Surrogate-model predictions

Within ML-estimated r²SCAN+rVV10, SrMg (100)/YB6 (111) is found to have an ideal work of separation (W_sep) of 1.25 J/m².

Within ML-estimated r²SCAN+rVV10, Nb (100)/Sr3SnO (100) is found to have an ideal work of separation (W_sep) of 1.9 J/m².

ilmenite-type CaSnO3 (10-14)/CuAlSe2 (110) was studied in ML-estimated r²SCAN+rVV10, where its ideal work of separation (W_sep) equals 1.35 J/m².

Within ML-estimated r²SCAN+rVV10, I41/amd Sn(101) on Fm-3m Co(111) is found to have an ideal work of separation (W_sep) of 2.8 J/m².

Within ML-estimated r²SCAN+rVV10, P-6m2 WN(10-10) on P-3m1 ThCu2P2(0001) (remark: this method failed a lab check: work of separation) is found to have an ideal work of separation (W_sep) of 1 J/m².

Within ML-estimated r²SCAN+rVV10, R-3m NaN3(01-12) on I-42m Cu2WS4(001) is found to have an ideal work of separation (W_sep) of 0.24 J/m².

Within ML-estimated r²SCAN+rVV10, hexagonal La (0001)/Nb3S4 (11-20) is found to have an ideal work of separation (W_sep) of 2.04 J/m².

HgIn (10-14)/Li3P (10-10) was studied in ML-estimated r²SCAN+rVV10 (remark: this method failed a lab check: work of separation), where its ideal work of separation (W_sep) equals 0.9 J/m².

Within ML-estimated r²SCAN+rVV10, a Ca (001) coating on MoN (10−11) (δ-MoN structure) (remark: this method has passed no lab check, and failed one on pairs that react) is found to have a separation work of 2.7 J/m².

Within ML-estimated r²SCAN+rVV10, Zr3Te (110)/YGe3 (010) is found to have an ideal work of separation (W_sep) of 4.21 J/m².

Within ML-estimated r²SCAN+rVV10, hexagonal Co (0001)/Nb4O5 (201) is found to have an ideal work of separation (W_sep) of 2.76 J/m².

Within ML-estimated r²SCAN+rVV10, YSb (100)/CsCuO (100) (remark: this method failed a lab check: work of separation) is found to have an ideal work of separation (W_sep) of 0.93 J/m².

Within ML-estimated r²SCAN+rVV10, hexagonal Co (10-10)/SrCaSi (001) (remark: this method failed a lab check: work of separation) is found to have an ideal work of separation (W_sep) of 2.25 J/m².

Mo2B (001)/Zr5Al3C (10-10) was studied in ML-estimated r²SCAN+rVV10, where its ideal work of separation (W_sep) equals 4.29 J/m².

Within ML-estimated r²SCAN+rVV10, Im-3m W(110) on I-42d MgGeP2(101) (remark: this method failed a lab check: work of separation) is found to have an ideal work of separation (W_sep) of 2.99 J/m².

Within ML-estimated r²SCAN+rVV10, LuS (100)/LaNi2 (111) is found to have an ideal work of separation (W_sep) of 1.34 J/m².